Approximate values: calculated results with some random noise added.

Modelling the interface between Au and InP(100) (remark: this method failed a lab check: a barrier's change between two contacts on one III–V crystal; this method failed a lab check: a barrier's change between two nitrides or other such compounds on Si or Ge) with approximate r2SCAN with HSE06 band edges, one finds that the hole barrier height is about 0.7 eV.
The hole barrier height obtained with approximate r2SCAN with HSE06 band edges for the interface between NiBi$_{2}$ and 4H-SiC(000-1) (remark: this method failed its lab check) is 1.50 eV.
The approximate r2SCAN with HSE06 band edges result for the hole barrier height of the interface between PtSn and Si(111) (remark: this method failed its lab check) is about 0.81 eV.
What does approximate r2SCAN+rVV10 with HSE06 band edges give for the hole barrier height of InP(110) covered by CuSe$_{2}$(010) (remark: this method failed a lab check: a barrier's change between two metals on one substrate)? 1.03 eV.
The predicted hole barrier height for As$_{2}$Te$_{3}$(001) covered by HoTe(100) (remark: this method failed a lab check: a barrier's change between two metals on one substrate; 4f levels left out), using approximate r2SCAN+rVV10 with HSE06 band edges, is about 0.3 eV.
For the hole barrier height for monolayer antimonene on As(0001) (remark: this method failed a lab check: a barrier's change between two contacts, against spectra), the approximate r2SCAN+rVV10 with HSE06 band edges value is 0.68 eV.
